Machine-learning estimates for possibly hypothetical materials (not first-principles results).

crystal & symmetry & theory & C11 [GPa] \\
\hline
CuPt & P4/nmm & ML-r2SCAN & 345 \\
Zr$_{6}$Ti$_{3}$Al$_{3}$Co$_{2}$Au$_{4}$ & P4mm, tetragonal & ML-r2SCAN & 194 \\
NaScPd2 & P3m1 & ML-r2SCAN & 115 \\
LaHf$_{2}$Mn$_{9}$ZnCo$_{3}$ & Cmcm, orthorhombic & ML-r2SCAN & 175 \\
ZrHf$_{3}$C$_{2}$Te$_{2}$ & P3m1, trigonal & ML-r2SCAN & 269 \\
YCoZr$_{11}$ & C2/m, monoclinic & ML-r2SCAN & 139 \\
Sc$_{2}$MgNi$_{4}$Ge$_{3}$ & P-4m2, tetragonal & ML-r2SCAN & 181 \\
GeCrMn$_{3}$Se$_{8}$ & R3m, rhombohedral & ML-r2SCAN & 78 \\
La$_{2}$Pd$_{3}$PtAl$_{2}$ & P3m1, trigonal & ML-r2SCAN & 154 \\
Hf$_{2}$Ta$_{3}$Al$_{4}$Ge & P2/m, monoclinic & ML-r2SCAN & 269 \\
BaMo2N2 & I41/amd & ML-r2SCAN & 219 \\
TiSn$_{12}$GeRh$_{2}$Au$_{9}$ & P4/mmm, tetragonal & ML-r2SCAN & 123 \\
Hg$_{2}$Cd$_{2}$ZnTe$_{5}$ & Cm, monoclinic & ML-r²SCAN+rVV10 and r²SCAN & 69 \\
YZr2Mn2 & I4/mmm & ML-r2SCAN & 113 \\
K$_{2}$MnU$_{3}$O$_{11}$ & R-3c, rhombohedral & ML-r²SCAN+U & 165 \\
Fe$_{4}$AlSi$_{3}$ & R3, rhombohedral & ML-r2SCAN & 358 \\
LaYCo$_{2}$Si$_{2}$ & P3, trigonal & ML-r2SCAN & 162 \\
La$_{4}$Mg$_{3}$Al & P4/mmm, tetragonal & ML-r2SCAN & 52 \\
LiCdVO$_{4}$ & Cmcm, orthorhombic & ML-r2SCAN & 155 \\
Sr2Cd3InGe4 & P-4m2 & ML-r2SCAN & 70 \\
C$_{4}$H$_{8}$Br$_{2}$CdO$_{8}$ & P2$_{1}$/c, monoclinic & ML-r²SCAN+rVV10 & 32 \\
BaNiIrAl & R3m, rhombohedral & ML-r2SCAN & 163 \\
La2MnAgAu2 & Immm & ML-r2SCAN & 97 \\
Ba$_{2}$HfThN$_{5}$ & C2/m, monoclinic & ML-r2SCAN & 178 \\